Surrogate-model predictions

| Compound | Symmetry | Case | Method | Remark | Result |
|---|---|---|---|---|---|
| wurtzite AlN | - | As_N substitution paired with silicon replacing a nitrogen atom | ML-HSE06 | shallow levels aren't counted | E_C − ε(+2/+1) 4.02 eV |
| hexagonal La2O3 | P-3m1 | Be at a site normally held by La with Be substituting for La as its nearest neighbour | surrogate HSE06 | shallow levels aren't counted | energy of the 0/-2 transition below the conduction band bottom 3.85 eV |
| α-quartz SiO2 | P3221 | Al_Si substitution paired with Nb substituting for Si | ML-predicted HSE06 | shallow levels aren't counted | energy of the -1/-2 transition below the conduction band bottom 0.78 eV |
| HfZrO4 | Pc | nearest-neighbor pair of a F_i interstitial and strontium replacing a hafnium atom, an ordered alloy | ML-estimated HSE06 | shallow levels aren't counted | transition level below conduction band (0/-1) 4.63 eV |
| β-Ga2O3 | - | Ca substituting for Ga next to Mo at a site normally held by Ga | surrogate HSE06 | shallow levels aren't counted | CBM-referenced depth of ε(0/-1) 0.57 eV |
| alpha-Al2O3 | R-3c | nearest-neighbour configuration of Li on the Al sublattice and one H atom in an interstitial position | ML-HSE06 | shallow levels aren't counted | CBM-referenced depth of ε(0/-1) 6.96 eV |
| 2H-WSe2 | P63/mmc | Al atom occupying a W site paired with Be in place of one W atom | estimated HSE06 | shallow levels aren't counted | transition level below conduction band (-2/-3) 0.31 eV |
| α-GaN | - | first-neighbour pair formed by the K_Ga substitutional defect and Hf occupying one Ga site | surrogate HSE06 | shallow levels aren't counted | E_C − ε(0/-1) 2.21 eV |
| wurtzite ZnO | - | nearest-neighbour configuration of the Ni interstitial and the Li-on-Zn substitution | ML-HSE06 | shallow levels aren't counted | charge transition level (+1/0) below the conduction band minimum 0.88 eV |
| fluorite CaF2 | - | K on the Ca site paired with W at a Ca site | ML-predicted HSE06 | shallow levels aren't counted | charge transition level (0/-1) below the conduction band minimum 2.39 eV |
| 4H-SiC | - | P on Si's site next to interstitial Na | ML-predicted HSE06 | shallow levels aren't counted | transition level below conduction band (+2/0) 0.4 eV |
| anatase TiO2 | - | substitutional Ca on the Ti sublattice beside Ag at a Ti site | estimated HSE06 | shallow levels aren't counted | transition level below conduction band (-1/-3) 2.16 eV |
| MgO | Fm-3m | single Cr interstitial as a nearest neighbour of interstitial Be | ML-HSE06 | shallow levels aren't counted | transition level below conduction band (+2/0) 1.17 eV |
| polar orthorhombic HfO2 | Pca21 | single Sc atom replacing Hf next to substitutional Te on the O site | ML-HSE06 | shallow levels aren't counted | E_C − ε(+5/+3) 5.08 eV |
| ceria (CeO2) | - | complex of the N_O substitutional defect and the Be_i defect at nearest-neighbour separation | estimated HSE06 | shallow levels aren't counted | CBM-referenced depth of ε(+7/+6) 2.59 eV |
| cubic diamond (C) | - | Ag_C substitution next to interstitial C | surrogate HSE06 | shallow levels aren't counted | charge transition level (-2/-3) below the conduction band minimum 0.33 eV |
| Si2N2O | Cmc21 | Ge on Si's site next to Mo on Si's site | ML-estimated HSE06 | shallow levels aren't counted | -1/-2 thermodynamic level below the CBM 1.12 eV |
| 2H-WS2 | - | complex of Si on the S sublattice and a single F interstitial at nearest-neighbour separation | ML-predicted HSE06 | shallow levels aren't counted | transition level below conduction band (-1/-2) 0.08 eV |
| bulk 2H-MoS2 | - | Ti on the Mo site beside a B_Mo substitution | ML-predicted HSE06 | shallow levels aren't counted | E_C − ε(-1/-2) 0.83 eV |
| zircon, ZrSiO4 | - | complex of substitutional Fe on the Si site and the O vacancy at nearest-neighbour separation | estimated HSE06 | shallow levels aren't counted | +2/+1 level below the conduction band minimum 5.62 eV |
| hexagonal GeO2 | - | Ta_Ge-Cl_i pair | ML-HSE06 | shallow levels aren't counted | energy of the +2/+1 transition below the conduction band bottom 3.02 eV |
| bulk hexagonal BN | - | complex of substitutional Mg on the B site and interstitial Ni at nearest-neighbour separation | surrogate HSE06 | shallow levels aren't counted | +1/0 level below the conduction band minimum 3.62 eV |
| crystalline InGaZnO4, with Ga and Zn ordered in rows | - | Al_In-Li_Zn complex | ML-predicted HSE06 | shallow levels aren't counted | E_C − ε(0/-1) 2.31 eV |
| tetragonal SrTiO3 | - | Fe at an interstitial site next to Ag at a site normally held by Ti | ML-predicted HSE06 | shallow levels aren't counted | depth of the +2/+1 level below the CBM 2.36 eV |